At the ML-r²SCAN+U level, RbMoO(PO4)F (P4/nmm) shows a mh (∥ ab) of 4.1 m_0. At the ML-r²SCAN level, AlPaFeO₆ (P312) shows a mh (∥ ab) of 2.90 m_0. At the ML-r²SCAN+rVV10 level, CsScS₂ (R-3m) shows a mh (∥ ab) of 0.60 m_0. According to ML-r²SCAN, BaTi4O9 (P4/n) has a mh (∥ ab) of 5.9 m_0. According to ML-r²SCAN+rVV10, Eu2PoBr2 (R-3m) has a mh (∥ ab) of 5.3 m_0. At the ML-r²SCAN+U level, La₂CPtO₆ (R-3) shows a mh (∥ ab) of 3.5 m_0. According to ML-r²SCAN+rVV10, La₂VGaBr₆ (R3) has a mh (∥ ab) of 11.1 m_0. According to ML-r²SCAN, B₃Nb(O₂)₄ (I-42m) has a mh (∥ ab) of 2.27 m_0. According to ML-r²SCAN+rVV10, BaCdSbI (R-3m) has a mh (∥ ab) of 0.48 m_0. According to ML-r²SCAN, Na₃WO₄Cl (P4/nmm) has a mh (∥ ab) of 7.0 m_0. At the ML-r²SCAN+rVV10 level, P3FCl14 (I4/m) shows a mh (∥ ab) of 10.0 m_0. According to ML-r²SCAN+rVV10, ordered Rb₀.₅Na₀.₅Te (P-62m) has a mh (∥ ab) of 2.14 m_0. According to ML-r²SCAN+rVV10, Cs3Ru2Cl9 (P63/mmc) has a mh (∥ ab) of 8.4 m_0. At the ML-r²SCAN level, InPaO4 (I41/amd) shows a mh (∥ ab) of 1.51 m_0. According to ML-r²SCAN, Rb2Na2LiPbF9 (P-3m1) has a mh (∥ ab) of 9.2 m_0. At the ML-r²SCAN+U level, Cs₂FeF₆ (I4/mmm) shows a mh (∥ ab) of 12.8 m_0. According to ML-r²SCAN+U, SrMn(SO₄)₂ (R-3) has a mh (∥ ab) of 4.8 m_0. At the ML-r²SCAN+rVV10 level, magnesium imide (MgNH) (R-3m) shows a mh (∥ ab) of 1.37 m_0. According to ML-r²SCAN+U, GdCrTeO6 (P-31c) has a mh (∥ ab) of 6.2 m_0. According to ML-r²SCAN, Sm₃BeAlS₇ (P6₃) has a mh (∥ ab) of 1.18 m_0. According to ML-r²SCAN+rVV10, CsKSnBr₄ (I4mm) has a mh (∥ ab) of 0.112 m_0. According to ML-r²SCAN+U, SrCaVF₆ (P-31c) has a mh (∥ ab) of 48 m_0. According to ML-r²SCAN, zirconium sulfate (Zr(SO₄)₂) (R3) has a mh (∥ ab) of 19.2 m_0. At the ML-r²SCAN level, Rb3LaSb2O6 (P-3m1) shows a mh (∥ ab) of 1.80 m_0. At the ML-r²SCAN+rVV10 level, Pb₂IBrF₂ (P4mm) shows a mh (∥ ab) of 0.90 m_0. According to ML-r²SCAN, LaZrSbO₆ (P-31c) has a mh (∥ ab) of 5.9 m_0. At the ML-r²SCAN+rVV10 level, Na2Mg2BiAs (P4mm) shows a mh (∥ ab) of 0.294 m_0. According to ML-r²SCAN+rVV10, ordered Rb₀.₅K₀.₅Te (P-62m) has a mh (∥ ab) of 3.05 m_0. According to ML-r²SCAN+rVV10, ScCdTeSeF (P4/mmm) has a mh (∥ ab) of 0.33 m_0. At the ML-r²SCAN+U level, MgNiPdF₆ (P4₂nm) shows a mh (∥ ab) of 7.3 m_0. At the ML-r²SCAN+U level, CaAl₂MnO₆ (R3) shows a mh (∥ ab) of 6.6 m_0. According to ML-r²SCAN+U, ZnNiMo2O6 (R3) has a mh (∥ ab) of 4.6 m_0.